Rough figures, taken from calculations and perturbed at random

diamond (C), beryllium at a carbon site next to a P_C substitution
functional: approximate HSE06
complex binding energy, Be_C(0) + P_C(+1) → Be_C–P_C(+1): 2.08 eV

bulk 2H-WS2, complex of C on the S site and a H atom at an interstitial site
functional: approximate HSE06
binding energy for E_F pinned at the conduction band's bottom: 3.29 eV

HfZrO4 in Pc, Sc in place of one Hf atom paired with a vacant O site, an ordered alloy
functional: approximate HSE06
thermodynamic +1/0 level above the valence band: 3.88 eV

Al2O3 in R-3c, Pt_i in charge state +2, corundum, unpaired electrons: 2
functional: approximate HSE06
remark: If the spin changes on the way, to 0 unpaired electrons, the barrier in r2SCAN could be as low as 1.50 eV; If the spin changes on the way, to 0 unpaired electrons, the barrier in HSE06 could be as low as 1.47 eV
kinetic barrier to long-range diffusion (in all three dimensions): 3.22 eV

bixbyite In2O3 in Ia-3, Hf at a site normally held by In as a nearest neighbour of C occupying one O site
functional: approximate HSE06
remark: C_O–Hf_In(+7) may not be converged; C_O(+6) may not be converged
equilibrium binding energy at the host's own trapped hole's level: -2.66 eV

SiO2 in P3221, interstitially diffusing Pd carrying total charge +1, α-quartz, unpaired electrons: 1
functional: approximate HSE06
hopping barrier for long-range diffusion (along [0 0 1]): 0.06 eV

3C-SiC in F-43m, nearest-neighbour configuration of the C monovacancy and a single Si vacancy
functional: approximate HSE06
energy of the 0/-1 transition above the valence band top: 2.82 eV

anatase TiO2, interstitial W atoms in charge state +6
functional: approximate r2SCAN
remark: In r2SCAN a form with the displaced host atom further from the guest, or the host further rearranged, lies up to 0.5 eV below the lowest compact form
diffusion barrier (in all three dimensions): 2.95 eV

monoclinic HfO2 in P21/c, carbon at an oxygen site next to carbon in place of one oxygen atom
functional: approximate HSE06
remark: C_O–C_O(+6) may not be converged; C_O–C_O(+4) has rearranged away from the named sites; a level of C_O–C_O may be missing
transition level above valence band (+6/+4): 1.96 eV

cuprite Cu2O, Cl on O's site next to Zn on Cu's site
functional: approximate HSE06
remark: Cl_O–Zn_Cu(+2) is lower with its parts further apart
(+2/+1) level measured from the valence band maximum: 0.54 eV

Y2O3, Cu_i carrying total charge +1, bixbyite
functional: approximate r2SCAN
remark: The test that the top is a first-order saddle didn't settle
migration energy (in all three dimensions): 0.55 eV

InGaZnO4 in P2/m, complex of the F-on-O substitution and a single F atom replacing O at nearest-neighbour separation, an ordered alloy
functional: approximate HSE06
binding energy of the neutral pair: 0.06 eV

beta-Ga2O3 in C2/m, nearest-neighbour pair of the S_O substitutional defect and Mg on the Ga sublattice
functional: approximate HSE06
binding energy, neutral complex from neutral partners: 0.69 eV

beta-Si3N4 in P63/m, magnesium atom occupying a silicon site beside a C_Si substitution
functional: approximate HSE06
remark: the host may rearrange around C_Si–Mg_Si(+1)
binding energy (positive if they attract) (C_Si(+1) + Mg_Si(0) → C_Si–Mg_Si(+1)): 2.73 eV

wurtzite GaN, complex of magnesium in place of one gallium atom and substitutional tin on the gallium sublattice
functional: approximate HSE06
binding energy of the complex formed via Mg_Ga(-1) + Sn_Ga(+1) → Mg_Ga–Sn_Ga(0): 0.14 eV

MgO in Fm-3m, Ga_Mg substitution next to an oxygen vacancy
functional: approximate HSE06
binding energy (positive if they attract) (Ga_Mg(+1) + v_O(0) → Ga_Mg–v_O(+1)): 0.75 eV